Estimates for ideal, clean interfaces

an IrGe(001) (Pnma)/Cu2GeTe3(121) (Imm2) junction was studied in ML-r2SCAN+rVV10, where its work of separation per unit area equals 1.42 J/m².
Within ML-r2SCAN+rVV10, an YSi2(103) (I41/amd)/TiO2(100) (P42/mnm) junction (remark: this method failed a lab check: work of separation) is found to have a work of separation per unit area of 0.89 J/m².
a Zr2Ni(101) (I4/mcm)/SrAs(10-10) (P-62m) junction was studied in ML-r2SCAN+rVV10 (remark: this method failed a lab check: work of separation), where its work of separation per unit area equals 2.33 J/m².
Within ML-r2SCAN+rVV10, MoO2(−101) (tugarinovite type) covered by Tl(0001) (remark: this method has passed no lab check, and failed one on pairs that react) is found to have an interface separation energy of 0.67 J/m².
YAlO3(001) (orthorhombic perovskite type) covered by V(110) was studied in ML-r2SCAN+rVV10 (remark: this method failed a lab check: a work of adhesion's change between two substrates), where its interface separation energy equals 2.46 J/m².
Within ML-r2SCAN+rVV10, a Pd(110) (Fm-3m)/GeTe(110) (Fm-3m) junction (remark: this method failed a lab check: work of separation) is found to have a work of separation per unit area of 2.99 J/m².
Within ML-r2SCAN+rVV10, SnO2-terminated BaSnO3(001) (cubic perovskite type) covered by Ce(001) (remark: this method failed a lab check: a work of adhesion's change between two substrates) is found to have an interface separation energy of 2.97 J/m².
Fm-3m ZrC(100) on I-42m Cu2WS4(001) was studied in ML-r2SCAN+rVV10 (remark: this method failed a lab check: work of separation), where its work of separation per unit area equals 0.45 J/m².